Estimates for ideal, clean interfaces

## K(100) (Im-3m) on ZnGeP₂(100) (I-42d)
estimated r2SCAN+rVV10 results
remark: this method failed a lab check: work of separation
work of separation per unit area: 1.17 J/m2

## Zr₂Si(001) (I4/mcm) on Ca₄Bi₂O(001) (I4/mmm)
estimated r2SCAN+rVV10 results
remark: this method failed a lab check: work of separation
work of separation per unit area: 1.51 J/m2

## RuO₂(110) with a Ce(111) overlayer
estimated r2SCAN+rVV10 results
remark: this method has passed no lab check, and failed one on pairs that react
interface separation energy: 5.13 J/m2

## Pm-3n Nb3Au(110) on Fm-3m Mg2Si(110)
estimated r2SCAN+rVV10 results
remark: this method failed a lab check: work of separation
work of separation per unit area: 3.02 J/m2

## NbGa₃(112) (I4/mmm) on CaCd₂P₂(0001) (P-3m1)
estimated r2SCAN+rVV10 results
remark: this method failed a lab check: work of separation
work of separation per unit area: 1.25 J/m2

## Pm-3m ZrRu(111) on F-43m BeTe(111)B
estimated r2SCAN+rVV10 results
remark: this method failed a lab check: work of separation
work of separation per unit area: 2.75 J/m2

## VB(010) (Cmcm) on ScPd₃(111) (Pm-3m)
estimated r2SCAN+rVV10 results
work of separation per unit area: 3.76 J/m2

## P42/mnm IrO2(100) on Pm-3m CsHgF3(100)
estimated r2SCAN+rVV10 results
remark: this method failed a lab check: work of separation
work of separation per unit area: 1.58 J/m2

## ScSb(100) (Fm-3m) on NaYS₂(0001) (R-3m)
estimated r2SCAN+rVV10 results
remark: this method failed a lab check: work of separation
work of separation per unit area: 0.28 J/m2

## Y₂C(0001) (R-3m) on SrPd₅(0001) (P6/mmm)
estimated r2SCAN+rVV10 results
work of separation per unit area: 3.89 J/m2

## Ru₅Si₃(010) (Pbam) on VB₂(10-12) (P6/mmm)
estimated r2SCAN+rVV10 results
work of separation per unit area: 4.62 J/m2

## Pnma PdSi(011) on P4/nmm LaOF(101)
estimated r2SCAN+rVV10 results
remark: this method failed a lab check: work of separation
work of separation per unit area: 1.1 J/m2

## K(111) (Im-3m) on Sb₂Te(0001) (P-3m1)
estimated r2SCAN+rVV10 results
work of separation per unit area: 0.91 J/m2

## Pm-3m Ni3Si(110) on P42/mnm TaO2(100)
estimated r2SCAN+rVV10 results
work of separation per unit area: 2.15 J/m2

## P-3m1 PdTe2(0001) on P63/mmc Nb2GaC(0001)
estimated r2SCAN+rVV10 results
work of separation per unit area: 2.88 J/m2

## RhSi(110) (P2₁3) on SnO₂(100) (P4₂/mnm)
estimated r2SCAN+rVV10 results
remark: this method failed a lab check: work of separation
work of separation per unit area: 2.42 J/m2

## Co₂Si(101) (Pnma) on LaSeF(10-12) (P6₃/mmc)
estimated r2SCAN+rVV10 results
remark: this method failed a lab check: work of separation
work of separation per unit area: 1.75 J/m2

## LaSeF(0001) (P6₃/mmc) on InP(111)B (F-43m)
estimated r2SCAN+rVV10 results
work of separation per unit area: 1.26 J/m2

## Fm-3m Li2Te(111) on R-3m SmSI(0001)
estimated r2SCAN+rVV10 results
work of separation per unit area: 0.32 J/m2

## TaMoN(001) (P4/nmm) on Cu₂CdGeTe₄(001) (I-42m)
estimated r2SCAN+rVV10 results
remark: this method failed a lab check: work of separation
work of separation per unit area: 1.13 J/m2

## FeSe₂(010) (Pnnm) on Gd₃NbO₇(010) (Cmcm)
estimated r2SCAN+rVV10 results
work of separation per unit area: 0.84 J/m2

## LiRhO₂(0001) (R-3m) on Si(110) (Fd-3m)
estimated r2SCAN+rVV10 results
work of separation per unit area: 0.97 J/m2

## P63/mmc Os(10-10) on Pnma CoB(110)
estimated r2SCAN+rVV10 results
work of separation per unit area: 5.1 J/m2

## P-4m2 Si3Ge(112) [diamond structure (110)] on I-42d CuBSe2(101)
estimated r2SCAN+rVV10 results
work of separation per unit area: 1.43 J/m2

## Sr₄As₂O(001) (I4/mmm) on BaBr₂(100) (Pnma)
estimated r2SCAN+rVV10 results
work of separation per unit area: 0.46 J/m2

## IrGe₄(10-10) (P3₁21) on Li(110) (Im-3m)
estimated r2SCAN+rVV10 results
work of separation per unit area: 2.08 J/m2

## LiCl(110) with a Pd(111) overlayer
estimated r2SCAN+rVV10 results
remark: this method failed a lab check: a work of adhesion's change between two substrates
interface separation energy: 0.74 J/m2

## Nb(110) (Im-3m) on Mo₂B(001) (I4/mcm)
estimated r2SCAN+rVV10 results
work of separation per unit area: 5.24 J/m2

## Ti₅Te₄(110) (I4/m) on ZrPtGe(100) (Pnma)
estimated r2SCAN+rVV10 results
work of separation per unit area: 2.02 J/m2

## TiSi(110) with a Pt(001) overlayer
estimated r2SCAN+rVV10 results
remark: this method has passed no lab check, and failed one on pairs that react
interface separation energy: 4.73 J/m2

## R32 Ni3Se2(10-11) on Immm Sr2PdO3(001)
estimated r2SCAN+rVV10 results
remark: this method failed a lab check: work of separation
work of separation per unit area: 0.51 J/m2

## SiC(110) (F-43m) on LaLuO₃(001) (Pnma)
estimated r2SCAN+rVV10 results
work of separation per unit area: 2.47 J/m2